Machine-learning estimates, not calculations

rhombohedral CaPtF$_6$ (01-12) deposited on tetragonal AgGaTe$_2$ (101) / surrogate r²SCAN+rVV10 / separation work: 0.4 J/m^2
orthorhombic Rh$_2$O$_3$ (010) deposited on cubic LiCl (100) / surrogate r²SCAN+rVV10 / separation work: 0.8 J/m^2